# Properties predicted by machine learning for known or invented materials

formula; space group; method; result
orthorhombic SnSr2BaO5; Immm; ML-r2SCAN and r2SCAN+rVV10; optical permittivity ε_opt 3.72
TiNb3O6; R-3; ML-HSE06; optical permittivity ε_opt 7.90
monoclinic Ga8Ra8O19; C2/m; ML-r2SCAN+U; optical permittivity ε_opt 3.75
hexagonal AlGa2InO6; P63/mcm; ML-r2SCANh; optical permittivity ε_opt 3.58
triclinic SnMgSiO5; P-1; ML-r2SCAN+rVV10 and HSE06; optical permittivity ε_opt 3.08
tetragonal Cr3Li4Na2Sb2O14; I-42m; ML-HSE06; optical permittivity ε_opt 3.78
monoclinic CaBa3C4O12; P2/m; ML-r²SCAN; optical permittivity ε_opt 2.81
monoclinic Ga2S3; Cc; ML-HSE06; optical permittivity ε_opt 5.30
tetragonal Hf2Sr3O7; I4/mmm; ML-r2SCANh; optical permittivity ε_opt 3.73
monoclinic SrRb2GeO4; P21/m; ML-r²SCAN; ε_elec from r2SCAN 2.87
triclinic BiAcRb7K7H14O17; P-1; ML-HSE06; optical permittivity ε_opt 2.51
triclinic RuHf6SN6O8; P-1; ML-r²SCAN; optical permittivity ε_opt 6.79